1. amorphous Ge32Si6Se55S7: ML-r2SCAN+D3 (remark: a learned potential made the glass) estimated electronic band gap ignoring tail states 1.71 eV
2. Hg3WO6 (P21/c): ML-HSE06 hybrid DFT ion-clamped dielectric constant 5.31
3. solid solution of iodine in tantalum at a temperature of 550 K: ML-r2SCAN meta-GGA GB segregation free energy -1.25 eV
4. monoclinic Sc2S3 (C2/m), N_S center: ML-HSE06 hybrid DFT (remark: further charges may be stable) (0/-) thermodynamic transition level above the valence band edge 0.12 eV
5. P-62m CaP(10-10)/Cmcm BaZnOS(010) heterojunction, coincidence cell 2: ML-r2SCAN+rVV10 with HSE06 band edges valence band lineup (CaP measured from BaZnOS) 2.27 eV
6. cubic Be3ZnTe4As4S4 (P-43m), at 300 kelvin: ML-r2SCAN+rVV10 isotopically pure κ_ph 4.8 W m⁻¹ K⁻¹
7. rhombohedral Ba6SrI14 (R-3): ML-HSE06 hybrid DFT estimated electronic band gap 4.65 eV
8. tetragonal Pd3ZnAl2 (P4/mmm), (001) slab: an ML model of the study of adsorption in HSE06 (starting from r2SCAN's structures) energy of hydrogen adsorption with the Heyd–Scuseria–Ernzerhof (HSE06) functional -0.21 eV